Formula  Space group  Case  Functional  Remark  Result
monolayer PdSe2 on MoSi2(110)  -  -  ML-r²SCAN+rVV10  -  unrelaxed work of separation W_sep 2.1 J m⁻²
Hg3BeSe4  P-421m  -  ML-r²SCAN, quasi-harmonic to first order  -  direction-averaged linear expansion coefficient αL(300 K) computed with the r2SCAN functional 7 ppm/K
NdCr(BO3)2  R-3, #148  -  ML-DFT-r2SCAN  -  enthalpy of formation -2.9 eV/atom
Sc4BiSbW2O15  P42/mnm, #136  -  ML-TASK  -  predicted Eg 2.5 eV
(10-1)-oriented TiAlCu10Pt15 surface  P2/m, #10  -  ML-DFT-r2SCAN  -  work function Φ 5.1 eV
rhombohedral Sr3P2O8 (01-15) grown on hexagonal BaTiSi3O9 (11-20)  -  -  ML-r²SCAN+rVV10  this method failed a lab check  work of separation per unit area 1.4 J m⁻²
Li3AuS2  Ibam, #72  at 300 K  ML-DFT-r2SCAN  -  lattice contribution to thermal conductivity in the isotopically pure limit 3.1 W/m·K
Co  Im-3m  dilute Rh solute  ML-DFT-r2SCAN  -  enthalpy of dissolution of the solute from its elemental form 0.3 eV
Ta3Fe2Te4WSe8  Amm2  -  ML-r²SCAN+rVV10  -  enthalpy of formation -0.5 eV/atom
Cs3SbO4  P2/c  -  ML-DFT-HSE06  -  predicted Eg 3.7 eV
CaSnO3–Ba0.5Pb0.5TiO3 heterointerface (substrate: SrTiO3(001))  -  -  an ML model of a dielectric-dependent hybrid+SOC  this method failed a lab check  CBM of Ba0.5Pb0.5TiO3 relative to CaSnO3 -0.9 eV
In6Ga4Te25  P4/m, #83  -  ML-r²SCAN+rVV10  without LO-TO splitting  top zone-centre optical mode 220 cm^-1